Approximate values from a learned model for possibly hypothetical materials.

Calculations on the WB–Ga2AsSb(001) interface with ML-r2SCAN with HSE06 band edges (remark: this method failed a lab check) yield an electron barrier of 0.13 eV. With ML-r2SCAN with HSE06 band edges, we obtain for the Y5Sn3–SiGe(110) interface (remark: this method failed a lab check) an electron barrier of 0.55 eV. With ML-r2SCAN with HSE06 band edges, we obtain for the NbSi2–F-terminated diamond(110) interface (remark: this method failed a lab check) an electron barrier of 1.01 eV. Calculations on the AuCu–SiGe(001) interface with ML-r2SCAN with HSE06 band edges (remark: this method failed a lab check) yield an electron barrier of 0.76 eV. With ML-r2SCAN with HSE06 band edges, we obtain for the CrB–AlGaN2(000-1) interface (remark: this method failed a lab check) an electron barrier of 1.29 eV. Calculations on ErAu on β-Ga2O3(100) with ML-r2SCAN with HSE06 band edges (remark: this method failed a lab check; 4f levels left out) yield an electron barrier of 0.02 eV. With ML-r2SCAN with HSE06 band edges, we obtain for the ScAu–Ge(110) interface (remark: this method failed a lab check) an electron barrier of 0.43 eV. With ML-r2SCAN with HSE06 band edges, we obtain for the Cr3Si–H-terminated diamond(110) interface (remark: this method failed a lab check) an electron barrier of 4.91 eV. Calculations on the Nb5Si3–Cd2SeTe(001) interface with ML-r2SCAN with HSE06 band edges (remark: this method failed a lab check) yield an electron barrier of 0.03 eV. With ML-r2SCAN with HSE06 band edges, we obtain for the Pd2B–GaAs(110) interface (remark: this method failed a lab check) an electron barrier of 0.67 eV. Calculations on HfNi2Ga on GaSb(110) with ML-r2SCAN with HSE06 band edges (remark: this method failed a lab check) yield an electron barrier of 0.22 eV. With ML-r2SCAN with HSE06 band edges, we obtain for AuGa on AlP(001) (remark: this method failed a lab check) an electron barrier of 0.87 eV. With ML-r2SCAN with HSE06 band edges, we obtain for the VB–SiGe(110) interface (remark: this method failed a lab check) an electron barrier of 0.65 eV. With ML-r2SCAN with HSE06 band edges, we obtain for the Mo3Ge–InAs(001) interface (remark: this method failed a lab check) an electron barrier of -0.36 eV. With ML-r2SCAN with HSE06 band edges, we obtain for the Mo3Ge–Si(001) interface, with Se segregation (remark: this method failed a lab check) an electron barrier of 0.43 eV. With ML-r2SCAN with HSE06 band edges, we obtain for the ScIn3–c-BN(001) interface (remark: this method failed a lab check) an electron barrier of 2.99 eV.